Machine-learned estimates follow: all values approximate what the named method would give, and none is a calculation or measurement. Some random noise has been added.

The ML-r2SCAN+rVV10 data give the relaxed interfacial work of separation for an interface holding 1.50 ML of H between Bi(0001) and Ta₂C(011̄2) (remark: this method has passed no lab check, and failed one on pairs that react) as 0.6 J m-2.
Entry for a vacancy of Be next to Cu on Be's site in wurtzite BeO (P63mc): ML-HSE06 hybrid DFT pairing energy for neutral defects (positive if bound) = 2.2 eV.
The entry for the Cu(111)/B-terminated NbB₂(0001) boundary decorated with N impurities at 9.3e14 cm⁻² (remark: not checked against measurements) records the ML-r2SCAN meta-GGA relaxed work of adhesion as 0.8 J m-2.
For one Sc atom in an interstitial position at the interface of Si(111) with an overlayer of Hf₅Ge₃ (Mn5Si3 type) (remark: an idealized interface), the segregation energy per dopant atom expected from ML-r2SCAN meta-GGA is about -3.0 eV.
With ML-HSE06 hybrid DFT, the cluster binding energy (isolated neutral vacancy and dopants minus the neutral cluster) for a monovacancy with three C and one In substituted in its first shell in diamond cubic Si (Fd-3m, #227) is 2.7 eV.
The entry for a layer of Pb(001) on a substrate of YF₃(001) with O at a dose of 7.7e14 cm^-2 sandwiched between them (remark: this method failed a lab check: a work of adhesion's change between two substrates) records the ML-r2SCAN+rVV10 separation energy per unit area (after relaxation, impurity kept on the side that minimizes the energy) as 0.9 J m-2.
For reference, the ML-HSE06 hybrid DFT Eb for neutral defects (isolated defects minus complex) for Ba on Ge's site next to interstitial Ni in diamond-cubic Ge (Fd-3m) is 2.0 eV.
Our ML-HSE06 hybrid DFT estimate of the binding energy E_b (isolated defects minus complex) for neutral defects for In on Ge's site next to interstitial Li in zinc-blende SiGe (F-43m, an ordered alloy) is about 1.36 eV.
For the film-substrate work of separation (including relaxation, with the impurity remaining on the surface where it is more stable) of TiN(001) on TiSi-terminated Ti₅Si₃(0001) with 4.9e14 atoms/cm² of F where the two meet (remark: this method has passed no lab check, and failed one on pairs that react), ML-r2SCAN+rVV10 yields 0.9 J m-2.
ML-r2SCAN meta-GGA segregation energy (minimum dopant energy over interface sites minus its energy within the semiconductor) for the Ga_Si substitutional defect sitting between the CoSi₂ (fluorite type) film and the SiGe(110) surface (remark: an idealized interface): 0.0 eV.
The ML-HSE06 hybrid DFT data give the interstitial-to-cluster binding energy for the Au interstitial held at a vacancy with one Te on neighbouring lattice sites in diamond cubic Si (Fd-3m) (remark: all defects neutral) as 4.73 eV.
